Machine-learning estimates, not calculations

Q: What does estimated r²SCAN give for migration of the Mn interstitial in rutile germania (q = +3)?
A: The migration barrier is 1.07 eV.

Q: What does surrogate HSE give for the Cu–Cl complex (Cu_{i}–Cl_{S}) in 2H-tungsten disulphide (remark: shallow levels aren't counted)?
A: The charge-state transition level (2+/+) referenced to the VBM is 0.6 eV.

Q: What does estimated HSE give for the Ti–Ni complex (Ti_{Si}–Ni_{Si}) in 4H-silicon carbide?
A: The association energy (neutral defects, positive = bound) is 0.12 eV.

Task: estimate the ML-predicted HSE result for the Se–Ag complex (Se_{Si}–Ag_{Si}) in silicon.
Answer: association energy (Ag_{Si}× + Se_{Si}• → (Ag_{Si}–Se_{Si})•, positive = bound) 1.76 eV

Task: estimate the ML-HSE result for the vacancy–P complex (V_{Ga}–P_{Ga}) in gallium(III) nitride.
Answer: association energy (P_{Ga}•• + V_{Ga}′ → (P_{Ga}–V_{Ga})•, positive = bound) 1.82 eV

Q: What does surrogate HSE give for Mo on Ga's site next to Nb on Ga's site in β-Ga2O3 (C2/m) (remark: shallow levels aren't counted)?
A: The charge-state transition level (2+/+) referenced to the VBM is 2.76 eV.

Task: estimate the ML-predicted HSE result for migration of the Al interstitial in monoclinic zirconium dioxide (q = +3).
Answer: migration barrier 2.25 eV

Q: What does ML-predicted r²SCAN give for Co migration by the interstitial mechanism in GaP (F-43m) (zinc-blende, charge 0)?
A: The migration barrier is 0.46 eV.

Q: What does ML-estimated HSE give for the Ni–Si complex (Ni_{i}–Si_{Al}) in aluminum nitride?
A: The association energy (Si_{Al}• + Ni_{i}′ → (Si_{Al}–Ni_{i})×, positive = bound) is 1.03 eV.

Task: estimate the surrogate HSE result for I on Se's site next to a vacancy of W in 2H-WSe2 (P63/mmc).
Answer: association energy (I_{Se}• + V_{W}′ → (I_{Se}–V_{W})×, positive = bound) 1.1 eV

Task: estimate the surrogate HSE result for the Sn–As complex (Sn_{Al}–As_{Al}) in α-aluminum oxide (R-3c) (remark: shallow levels aren't counted).
Answer: charge-state transition level (3+/2+) referenced to the VBM 3.27 eV

Task: estimate the surrogate HSE result for the H–Se complex (H_{i}–Se_{O}) in anatase titania.
Answer: association energy (Se_{O}•••• + H_{i}• → (Se_{O}–H_{i})•••••, positive = bound) -0.17 eV

Task: estimate the surrogate HSE result for the O–Fe complex (O_{i}–Fe_{Y}) in bixbyite yttria.
Answer: association energy (Fe_{Y}•• + O_{i}• → (Fe_{Y}–O_{i})•••, positive = bound) 0.06 eV

Q: What does ML-r²SCAN give for Ti migration by the interstitial mechanism in SnO2 (P42/mnm) (rutile, charge +2)?
A: The migration barrier is 1.12 eV.

Q: What does ML-predicted HSE give for the Hf–La complex (Hf_{i}–La_{Hf}) in baddeleyite-type hafnia?
A: The association energy (Fermi level at the host's own trapped hole's level, positive = bound) is 0.47 eV.

Q: What does ML-estimated HSE give for the Nb–Al complex (Nb_{Hf}–Al_{Hf}) in hafnium orthosilicate (I41/amd) (remark: shallow levels aren't counted)?
A: The charge-state transition level (2-/3-) under the CBM is 0.05 eV.

Task: estimate the ML-estimated r²SCAN result for Pt-vacancy-assisted migration of Pt-site Cl in platinum.
Answer: migration barrier 0.86 eV

Task: estimate the ML-predicted HSE result for the H–Hf complex (H_{i}–Hf_{Ga}) in gallium(III) arsenide.
Answer: association energy (Fermi level at the valence band maximum, positive = bound) -0.2 eV

Task: estimate the ML-estimated r²SCAN result for migration of the Ba interstitial in zinc blende boron nitride (q = +2).
Answer: migration barrier 2.41 eV

Task: estimate the surrogate HSE result for the Zn–Re complex (Zn_{La}–Re_{La}) in rhombohedral perovskite LAO.
Answer: association energy (neutral defects, positive = bound) 3.62 eV

Q: What does ML-predicted HSE give for the H–S complex (H_{i}–S_{O}) in c-indium(III) oxide (remark: shallow levels aren't counted)?
A: The charge-state transition level (3+/+) under the CBM is 1.36 eV.

Task: estimate the surrogate HSE result for the P–N complex (P_{O}–N_{O}) in alpha-stannous oxide (remark: shallow levels aren't counted).
Answer: charge-state transition level (+/0) referenced to the VBM 0.28 eV

Task: estimate the estimated HSE result for the N–Mo complex (N_{i}–Mo_{B}) in cubic boron arsenide.
Answer: association energy (neutral defects, positive = bound) 1.72 eV

Q: What does surrogate HSE give for Sb on Si's site next to interstitial O in beta-Si3N4 (P63/m)?
A: The association energy (Sb_{Si}× + O_{i}′′ → (Sb_{Si}–O_{i})′′, positive = bound) is 0.83 eV.

Q: What does surrogate HSE give for Lu on Si's site next to Mg on Si's site in α-quartz SiO2 (P3221) (remark: shallow levels aren't counted)?
A: The charge-state transition level (-/2-) referenced to the VBM is 4.38 eV.

Task: estimate the ML-HSE result for the Lu–Cd complex (Lu_{Si}–Cd_{Zr}) in zircon-type ZrSiO4.
Answer: association energy (Fermi level at the valence band maximum, positive = bound) 0.76 eV

Q: What does estimated HSE give for the Mg–Fe complex (Mg_{Sr}–Fe_{Ti}) in tetragonal STO?
A: The association energy (neutral defects, positive = bound) is 0.02 eV.

Q: What does estimated HSE give for migration of the C interstitial in cadmium telluride (q = +4)?
A: The migration barrier is 1.31 eV.

Task: estimate the ML-HSE result for the Na–Zr complex (Na_{i}–Zr_{Mg}) in magnesia.
Answer: association energy (Zr_{Mg}• + Na_{i}• → (Zr_{Mg}–Na_{i})••, positive = bound) -0.37 eV

Q: What does estimated HSE give for P on O's site next to interstitial F in hexagonal La2O3 (P-3m1) (remark: shallow levels aren't counted)?
A: The charge-state transition level (0/2-) referenced to the VBM is 3.15 eV.

Q: What does ML-predicted HSE give for the Si–Cl complex (Si_{F}–Cl_{F}) in α-calcium fluoride?
A: The association energy (neutral defects, positive = bound) is 1.33 eV.

Task: estimate the ML-HSE result for the vacancy–As complex (V_{O}–As_{Si}) in sinoite (disilicon dinitride oxide).
Answer: association energy (As_{Si}× + V_{O}× → (As_{Si}–V_{O})×, positive = bound) 2.2 eV